Machine-learning estimates, not calculations

estimated HSE06 gives B at a C site paired with an extra, interstitial Cl atom in 4H-SiC (P63mc) (remark: shallow levels aren't counted) a transition level above valence band (0/-2) of 3.12 eV.

estimated HSE06 gives the Sc_Ga-N_i pair in alpha-GaN a binding energy associated with Sc_Ga(0) + N_i(+1) → Sc_Ga–N_i(+1) of 0.21 eV.

ML-predicted HSE06 gives H at an interstitial site adjacent to Fe at a site normally held by Zn in zinc-blende ZnTe a binding energy (positive if they attract) (Fe_Zn(0) + H_i(+1) → Fe_Zn–H_i(+1)) of 0.35 eV.

ML-predicted HSE06 predicts that the nearest-neighbour configuration of one Lu atom in place of a host Mg atom and Zr substituting for Mg in rock-salt MgO has an energy lowering upon pairing, Lu_Mg(+1) + Zr_Mg(+1) → Lu_Mg–Zr_Mg(+2) of -0.34 eV.

ML-estimated HSE06 gives Al substituting for B paired with Ta at a B site in h-BN (P63/mmc) (remark: shallow levels aren't counted) an energy of the +1/0 transition above the valence band top of 3.06 eV.

ML-predicted HSE06 gives a single O vacancy adjacent to the Co_i defect in monoclinic HfO2 a binding energy of the complex formed via v_O(0) + Co_i(0) → v_O–Co_i(0) of 0.98 eV.

estimated HSE06 gives Mo on Ga's site next to a vacancy of Ga in β-Ga2O3 a binding energy of the complex formed via Mo_Ga(+2) + v_Ga(-1) → Mo_Ga–v_Ga(+1) of 2.12 eV.

ML-estimated r2SCAN gives Ni(Ge) diffusing via V(Ge) with charge 0 in Ge (Fd-3m) (diamond-cubic) a migration barrier of 0.98 eV.

estimated HSE06 predicts that the Si_As-Cr_i pair in zinc-blende GaAs (F-43m) (remark: shallow levels aren't counted) has a thermodynamic +1/0 level above the valence band of 0.52 eV.

ML-estimated HSE06 gives the Li_Al-Nb_Al complex in α-Al2O3 a binding energy in the neutral charge state of 8.33 eV.

ML-HSE06 predicts that the nearest-neighbour pair of a single O atom replacing Ge and substitutional B on the Si site in SiGe, ordered as zinc blende (the real alloy is random) (remark: shallow levels aren't counted) has a thermodynamic charge transition level (0/-1) from the valence band of 0.84 eV.

ML-estimated HSE06 gives the Ag-on-Cd substitution and the Na-on-Cd substitution on neighbouring sites in zinc-blende CdTe (F-43m) a binding energy (positive if they attract) (Ag_Cd(0) + Na_Cd(-1) + h⁺ → Ag_Cd–Na_Cd(0)) of 0.17 eV.

surrogate HSE06 gives the first-neighbour pair formed by one Ca atom in place of a host Zn atom and Al substituting for Zn in wurtzite ZnO a binding energy (positive if they attract) (Fermi level at the conduction band's bottom) of 0.07 eV.

ML-estimated HSE06 predicts that a cadmium atom occupying a hafnium site next to substitutional strontium on the hafnium sublattice in HfZrO4 (Pc) (an ordered alloy) (remark: shallow levels aren't counted) has a location of ε(-2/-4) above the valence band edge of 1.83 eV.

ML-predicted HSE06 gives the Mn-on-Al substitution directly beside one W atom in place of a host La atom in rhombohedral LaAlO3 a neutral-state association energy of 2.06 eV.

surrogate r2SCAN predicts that the Cu_Ga-V_Ga pair in the 0 charge state in GaSb (zinc-blende) has an activation energy for migration of 1.27 eV.